Sr2GeAs4 (I-42d) by ML-r²SCAN => max. longitudinal piezo voltage constant g 44 mV m/N
HgZn2O3 (Fdd2) by ML-r²SCAN => max. longitudinal piezo voltage constant g 94 mV m/N
ZnIn2Te2S2 (P1) by ML-r²SCAN => max. longitudinal piezo voltage constant g 60 mV m/N
tetragonal As1 In7 P6 (P-42m) by ML-r²SCAN => max. longitudinal piezo voltage constant g 4 mV m/N
tetragonal silver hafnium sulfide Ag4HfS4 (I-42m) by ML-r2SCAN+rVV10 and r2SCAN => max. longitudinal piezo voltage constant g 121 mV m/N
trigonal Ca3 Ga3 Ge2 O14 Sb1 (P321) by ML-r²SCAN => max. longitudinal piezo voltage constant g 42 mV m/N
tetragonal cadmium beryllium telluride Cd3BeTe4 (I-42m) by ML-r²SCAN => max. longitudinal piezo voltage constant g 15 mV m/N
tetragonal In2 P1 Sb1 (I-42d) by ML-r2SCAN+rVV10 and r2SCAN => max. longitudinal piezo voltage constant g 6 mV m/N
tetragonal strontium mercury manganese oxide SrHg3Mn2O8 (P4mm) by ML-r2SCAN+U and HSE06 => max. longitudinal piezo voltage constant g 29 mV m/N
Zr2Pt2AlBi (I-42d) by ML-r²SCAN => max. longitudinal piezo voltage constant g 2 mV m/N
Y3MnCr5O14 (Pm) by ML-r2SCAN+U and HSE06 => max. longitudinal piezo voltage constant g 19 mV m/N
hexagonal sodium zinc phosphide Na4ZnP2 (P-62m) by ML-r2SCAN+rVV10 and r2SCAN => max. longitudinal piezo voltage constant g 45 mV m/N
monoclinic S3 Sr2 Te1 Zn2 (C2) by ML-r²SCAN => max. longitudinal piezo voltage constant g 107 mV m/N
orthorhombic barium yttrium fluoride BaYF5 (P212121) by ML-r²SCAN => max. longitudinal piezo voltage constant g 28 mV m/N
monoclinic Al2 O6 Si1 Sr1 (Cc) by ML-r²SCAN => max. longitudinal piezo voltage constant g 52 mV m/N
tetragonal Li1 Se4 Si1 Sm1 (I-4) by ML-r2SCAN+rVV10 and r2SCAN => max. longitudinal piezo voltage constant g 100 mV m/N
hexagonal B1 Ba3 Nb1 O7 (P63mc) by ML-r²SCAN => max. longitudinal piezo voltage constant g 36 mV m/N
MgAl2Se2S2 (P1) by ML-r²SCAN => max. longitudinal piezo voltage constant g 66 mV m/N
tetragonal Al1 B3 P4 (I-42m) by ML-r²SCAN => max. longitudinal piezo voltage constant g 6 mV m/N
In4SiS8 (R3m) by ML-r²SCAN => max. longitudinal piezo voltage constant g 48 mV m/N
rhombohedral potassium sodium tantalum oxide K3NaTa4O12 (R3m) by ML-r²SCAN => max. longitudinal piezo voltage constant g 7 mV m/N
monoclinic B4 S7 Zn1 (C2) by ML-r²SCAN => max. longitudinal piezo voltage constant g 19 mV m/N
orthorhombic barium strontium zinc antimonide BaSrZnSb2 (Cmc21) by ML-r2SCAN+rVV10 and r2SCAN => max. longitudinal piezo voltage constant g 195 mV m/N
Sc3MnGa5O14 (P321) by ML-r2SCAN+U and HSE06 => max. longitudinal piezo voltage constant g 7 mV m/N